ML estimates for possibly hypothetical materials

Calculations on Rb2Ra2O3 (C2/m) with ML-r2SCAN+rVV10 yield an electron effective mass of 0.4 m_e. Calculations on Cs2RbKBr4 (P2/m) with ML-r2SCAN+rVV10 yield an electron effective mass of 0.4 m_e. With ML-r²SCAN, we obtain for AuEr2Cu3S5 (P1) an electron effective mass of 0.5 m_e. Calculations on Dy3CuGeSe7 (P63) with ML-r2SCAN+rVV10 yield an electron effective mass of 0.5 m_e. Calculations on CaGd2O4 (Fd-3m) with ML-r²SCAN yield an electron effective mass of 0.7 m_e. With ML-HSE06 with spin-orbit coupling where it matters, over all directions, we obtain for Ba3La2Sb4 (R32) an electron effective mass of 0.5 m_e. Calculations on Ca6SnS8 (Fm-3m) with ML-r²SCAN yield an electron effective mass of 0.4 m_e. Calculations on KFeTaS3 (Pc) with ML-r²SCAN yield an electron effective mass of 1.2 m_e.